Rough figures, taken from calculations and perturbed at random

We ran approximate HSE06 on a complex of Ti on the Hf site and a N atom at an interstitial site in monoclinic HfO2 (P21/c) (remark: Ti_Hf–N_i can rearrange into a lower defect) and found that its thermodynamic +3/+2 level above the valence band is 1.23 eV.
When the N_i defect and substitutional Sc on the Al site on neighbouring sites in wurtzite AlN (P63mc) is calculated with approximate HSE06, the transition level above valence band (+2/+1) is 0.39 eV.
We ran approximate HSE06 on a vacancy on the O sublattice and the Y_Al substitutional defect on neighbouring sites in sapphire (Al2O3) and found that its E(+2/+1) − E_VBM is 3.3 eV.
When a nearest-neighbor pair of Y in place of one Zr atom and C replacing an O atom in HfZrO4 (Pc) (an ordered alloy) is calculated with approximate HSE06 (remark: C_O–Y_Zr(+5) has rearranged away from the named sites; C_O–Y_Zr(+5) may not be converged; the host may rearrange around C_O–Y_Zr(+3)), the ε(+5/+3) above the valence band maximum is 2.29 eV.
We ran approximate HSE06 on boron on the carbon site paired with substitutional silicon on the carbon sublattice in 4H-SiC and found that its ε(0/-1) referenced to the valence band edge is 1.61 eV.